Machine-learning estimates (not first-principles results):

DyPS4 (No. 2) by ML-r2SCAN and r2SCAN+rVV10 => total (electronic + ionic) dielectric constant 8.3
Sr2Bi4As3PO18 (No. 146) by ML-HSEsol => total (electronic + ionic) dielectric constant 23.8
VGa2CuSe3S9 (No. 31) by ML-r2SCAN and r2SCAN+rVV10 => total (electronic + ionic) dielectric constant 9.8
Ba3Si2O5Br4 (No. 90) by ML-r²SCAN => total (electronic + ionic) dielectric constant 8.6
cubic antiperovskite Sr3PN by ML-r²SCAN => total (electronic + ionic) dielectric constant 64.1
CsPrS2 (No. 166) by ML-r²SCAN => total (electronic + ionic) dielectric constant 12.9
BiVO4 (I41/amd) by ML-r2SCANh => total (electronic + ionic) dielectric constant 51.8
In4SiSe4 (No. 82) by ML-HSEsol => total (electronic + ionic) dielectric constant 15.5
Sr5P8 (C2/m) by ML-r²SCAN => total (electronic + ionic) dielectric constant 16.0
La8Y4CrP3S24 (C2/m) by ML-r2SCAN and PBEsol+U => total (electronic + ionic) dielectric constant 17.2
Y3Sc3Ga2N8 (No. 2) by ML-r²SCAN => total (electronic + ionic) dielectric constant 41.0
Al3Br2O4 (P1) by ML-r2SCAN and r2SCAN+rVV10 => total (electronic + ionic) dielectric constant 7.6
Pd3As2S8 (No. 164) by ML-r2SCAN and r2SCAN+rVV10 => total (electronic + ionic) dielectric constant 7.8
InAgB3As3O12 (No. 166) by ML-r²SCAN => total (electronic + ionic) dielectric constant 9.8
Sr3Te2Se (No. 71) by ML-r2SCAN and r2SCAN+rVV10 => total (electronic + ionic) dielectric constant 10.5
ordered CaMg0.5Zn0.5F4 (No. 2) by ML-r2SCAN and HSE06 => total (electronic + ionic) dielectric constant 7.8
Ca2(PO4)Br (No. 57) by ML-r²SCAN => total (electronic + ionic) dielectric constant 9.5
BeSi2As2 (I-4m2) by ML-r2SCANh => total (electronic + ionic) dielectric constant 10.3
Ag2HgGeTeSe3 (No. 8) by ML-r2SCAN and r2SCAN+rVV10 => total (electronic + ionic) dielectric constant 17.0
Zr2Sn4Se3O18 (No. 87) by ML-r²SCAN => total (electronic + ionic) dielectric constant 23.4
SiWO5 (No. 205) by ML-r²SCAN => total (electronic + ionic) dielectric constant 14.8
C2H2BClF3N (No. 2) by ML-r²SCAN => total (electronic + ionic) dielectric constant 3.62
SrY2F8 (C2/m) by ML-r2SCAN0 => total (electronic + ionic) dielectric constant 9.4
BaLu2Al3CoO10 (No. 62) by ML-r2SCAN+U, with HSE06's ε∞ => total (electronic + ionic) dielectric constant 14.6